Crystal & Symmetry & System & Method & Remark & Result \\
\hline
CaYCuTe3 & Cmcm & K on Ca's site & ML-r2SCAN+rVV10 with HSE06 band edges & further charges may be stable & (0/-) CTL below the CBM 1.10 eV \\
HfPd₂AgAl₂ & #164 & - & ML-DFT (r2SCAN) & - & absorptive part ε_2 of the complex permittivity for 633 nm light 12.8 \\
Ho₂NpTe₇ & #12 & - & ML-r2SCAN+rVV10 & - & Im ε_inter at ħω = 0.5 eV 19.6 \\
Cs3GaAs2 & Ibam & - & ML-hybrid DFT (HSE06) & - & estimated band-gap energy (incl. SOC) 1.14 eV \\
PrZn₁₁ & #141 & - & ML-DFT (r2SCAN) & - & spectral reflectance R(λ) at 633 nm 66.5 % \\
HfTiNiRh & #216 & - & ML-DFT (r2SCAN) & - & CIELAB lightness L* 68.1 \\
BaBi(SbO₃)₂ & #15 & - & ML-DFT (r2SCAN) & - & luminous transmittance T_lum for a 10 nm thin film 86.3 % \\
Bi₁₂CrIn₃ & #47 & - & ML-DFT (r2SCAN) & - & elastic constant C33 64 GPa \\